{"formula": "Pd8Bi2Sb", "sg": "C2/m", "xc": "ML-r²SCAN", "bulk modulus [GPa]": 132}
{"formula": "hexagonal CoFe2Ge12P9", "sg": "P6mm, hexagonal", "xc": "ML-r²SCAN", "bulk modulus [GPa]": 100}
{"formula": "Pt9Sn2Bi", "sg": "P4/mmm", "xc": "ML-PBEsol", "bulk modulus [GPa]": 214}
{"formula": "cubic thallium monoiodide", "sg": "Pm-3m, cubic", "xc": "ML-r2SCAN+rVV10", "bulk modulus [GPa]": 23.8}